## K2SiF6 (110) on a FeSe2 (010) substrate
ML-r2SCAN+rVV10 results
remark: this method failed a lab check
work of separation W_sep: 0.3 J m⁻²

## intermetallic TiV2Ga3 in Cmmm
ML-r²SCAN results
E_f: -0.4 eV atom⁻¹

## CaCr2Pt13Si4 in Fm-3m
ML-r²SCAN results
G: 69 GPa

## Re–6H-SiC (0001) interface
ML-r2SCAN with HSE06 band edges results
remark: this method failed a lab check
n-SBH: 1.3 eV

## ruthenium iridium germanide Ru2Ir3Ge in P-3m1, (0001) surface
ML-r²SCAN results
DFT-r2SCAN H2O adsorption energy: -0.4 eV

## Ir4PdZnRh10 in Immm
ML-r²SCAN results
incompressibility: 283 GPa

## Hg2PbS9Se in C2, (100) surface
ML-r2SCAN+rVV10 results
surface energy: 0.3 J m⁻²

## AgCsO8Se2 in C2/m
ML-DD-RSH-CAM with spin-orbit coupling results
predicted VBM–CBM gap: 4.0 eV

## intermetallic Mn5Al in C2/m
ML-r2SCAN, quasi-harmonic to first order results
mean linear thermal expansion coefficient at room temperature from r2SCAN: 16 ppm/K

## V(110) on B2O3(01−11) (trigonal boria structure)
ML-r2SCAN+rVV10 with HSE06 band edges results
n-SBH: 3.2 eV

## As2O21P4Zr3 in Fmmm
ML-r2SCAN+rVV10 results
E_f: -2.6 eV atom⁻¹

## Co2Si (100) on an In (110) substrate
ML-r2SCAN+rVV10 results
remark: this method failed a lab check
work of separation W_sep: 3.2 J m⁻²

## Na2HgO2 (001)/TeO2 (100)
ML-r2SCAN+rVV10 with HSE06 band edges results
valence band offset of the film with respect to the substrate: 1.1 eV

## TeO2 in Fdd2, N on Te's site
ML-r2SCAN with HSE06 band edges results
remark: further charges may be stable
acceptor ionization energy (0/-1): 1.4 eV

## hafnium niobium oxide Hf2NbO6 in P6_3/mmc, neutral Nb vacancy, Nb-rich
ML-r2SCAN+U results
formation energy E_f: 2.5 eV

## barium magnesium sulfide Ba2MgS3 in Pnma
ML-r2SCAN+rVV10 results
conduction-band effective mass: 0.5 m₀